Please note that all values here are machine-learned estimates of the indicated method's results, not actual calculations or measurements. Some random noise has been added.

ML-predicted r2SCAN relaxed work of separation (impurity left on the energetically preferred surface) for the Co(0001)/TaN-ended ε-Fe2N-type Ta2N(-12-11) interface with 11.8 atoms/nm² of H (remark: not checked against measurements): 3.2 J/m².
If ML-predicted r2SCAN+rVV10 is used for the Ni(001)/Ta-ended ε-TaN-type TaN(0001) junction incorporating an amount of H equivalent to 0.20 ML (remark: this method has passed no lab check, and failed one on pairs that react), the resulting relaxed interfacial work of separation is 4.7 J/m2.
The ML-predicted r2SCAN+rVV10 number for the relaxed interfacial work of separation of Os(0001) on MoN(10-10) (δ-MoN structure) with 1.2e15 Ti atoms per square centimetre where the two meet (remark: this method has passed no lab check, and failed one on pairs that react) is about 5.2 J/m².
Entry for a layer of Pd(001) on a substrate of Al2O3(11-20) (corundum structure) with S at a dose of 9.8e14 cm^-2 sandwiched between them (remark: this method failed a lab check: a work of adhesion's change between two substrates): ML-predicted r2SCAN+rVV10 separation energy per unit area (after relaxation, impurity kept on the side that minimizes the energy) = 0.38 J/m2.
What does ML-predicted r2SCAN+rVV10 give for the interfacial work of separation of the Al(001)/rock salt-type LiF(001) interface after the addition of 1.4e15 F atoms per square centimetre (remark: this method failed a lab check: a work of adhesion's change between two substrates)? 0.5 J/m².
Applied to Tl(0001) deposited over Mn at 0.43 monolayer coverage on TaSi2(10-11) (C40 structure) (remark: not checked against measurements), ML-predicted r2SCAN gives the relaxed adhesion energy (work per area to split the interface, minimized over which surface keeps the impurity) as 1.4 J/m2.
Our ML-predicted r2SCAN estimate of the relaxed work of separation for the Au(111)/orthorhombic perovskite-type LaGaO3(010) interface with 3/4 ML of F (remark: not checked against measurements) is 1.0 J/m².
ML-predicted r2SCAN separation energy per unit area (after relaxation, impurity kept on the side that minimizes the energy) for In(101) bonded to polar orthorhombic hafnia-type ZrO2(210) with 6.9e14 atoms/cm² of P in between (remark: not checked against measurements): 0.5 J/m².
ML-predicted r2SCAN puts the work of adhesion (energy per area to part the interface into relaxed surfaces, leaving the impurity where the energy is lower) for TiN(001) bonded to Mo-ended Mo2B(001) (CuAl2 structure) with 2.5 Ti atoms per square nanometre in between (remark: not checked against measurements) at about 1.86 J/m2.
For a system consisting of a layer of Bi(0001) on a substrate of Ti-ended Ti2AlN(0001) (211 MAX structure) with 6.5 Mg atoms per square nanometre sandwiched between them (remark: not checked against measurements), the ML-predicted r2SCAN relaxed interfacial work of separation is 1.6 J/m2.
The short answer is that the ML-predicted r2SCAN+rVV10 relaxed work of adhesion for Ta(110) on orthorhombic perovskite-type YAlO3(100) with N at a dose of 3.9e14 cm^-2 trapped beneath the film (remark: this method failed a lab check: a work of adhesion's change between two substrates) is about 1.9 J/m².
